These calculated values have been blurred a little, so none is exact

polar orthorhombic HfO2 [Pca21], vacancy on the O sublattice immediately neighbouring a vacancy on the O sublattice | approximate HSE06 | -2/-4 level, VBM-referenced 5.35 eV
theta-Al2O3, Mg_Al substitutional defect with the Si-on-Al substitution as its nearest neighbour | approximate HSE06 | thermodynamic charge transition level (+1/0) from the valence band -0.05 eV
HfZrO4 [Pc], N on O's site next to Y on Zr's site, an ordered alloy | approximate HSE06 (remark: the host may rearrange around N_O–Y_Zr(+4); N_O–Y_Zr(+4) may not be converged) | transition level above valence band (+4/+3) 1.38 eV
4H-SiC [P63mc], Ti on Si's site next to a vacancy of Si | approximate HSE06 (remark: Ti_Si–v_Si(-4) may not be converged; Ti_Si–v_Si can rearrange into a lower defect) | transition level above valence band (-3/-4) 2.75 eV